Calculated results with some random noise added

formula & case & functional & result \\
\hline
wurtzite GaN & Sn_Ga-V_Ga complex & approximate HSE06 & binding energy (positive if they attract) (Sn_Ga(+1) + v_Ga(-1) → Sn_Ga–v_Ga(0)) 1.01 eV \\
α-Al2O3 & interstitial Pd atom, q = 0 & approximate HSE06 & migration barrier (within the (0 0 1) plane) 1.66 eV \\